Estimated by a model fitted to DFT

We ran ML-estimated r2SCAN+rVV10 on the hexagonal NbAu2(10-10)/bcc Ta(111) interface and found that its work of interfacial separation is 5.16 J m-2.